ML-r2SCAN predicts that hexagonal YAu2Ru (P6_3/mmc, No. 194) has a cohesive energy with SOC of 4.80 eV atom⁻¹.
ML-r2SCAN predicts that tetragonal Ba2SrPt2 (P4/mbm, No. 127) has a cohesive energy with SOC of 3.93 eV atom⁻¹.
ML-r2SCAN gives rhombohedral NbSnTe2 (R-3m, No. 166) a cohesive energy with SOC of 3.62 eV atom⁻¹.
ML-r2SCAN predicts that orthorhombic ErZn2(PO4)2 (Pbca, No. 61) has a cohesive energy with SOC of 5.39 eV atom⁻¹.
ML-r2SCAN predicts that tetragonal SrCo2C2 (I4/mmm, No. 139) has a cohesive energy with SOC of 5.21 eV atom⁻¹.
ML-r2SCAN predicts that triclinic Li3Ta4O12 (P1, No. 1) has a cohesive energy with SOC of 6.46 eV atom⁻¹.
ML-r2SCAN+rVV10 gives BaTeSe (Imm2) a cohesive energy with SOC of 3.90 eV atom⁻¹.
ML-r2SCAN predicts that hexagonal Ti4AuGaS2 (P-6m2, No. 187) has a cohesive energy with SOC of 4.94 eV atom⁻¹.
ML-r2SCAN+rVV10 predicts that BiAsP2 (Cm) has a cohesive energy with SOC of 2.99 eV atom⁻¹.
ML-r2SCAN+rVV10 predicts that orthorhombic CuTaAs5 (Cmcm, No. 63) has a cohesive energy with SOC of 4.05 eV atom⁻¹.
ML-r2SCAN gives Y2Ru2Sb (Immm) a cohesive energy with SOC of 5.17 eV atom⁻¹.
ML-r2SCAN predicts that tetragonal Sr3Hf3Sc9Si6Ag6Pd2 (I-4m2, No. 119) has a cohesive energy with SOC of 4.44 eV atom⁻¹.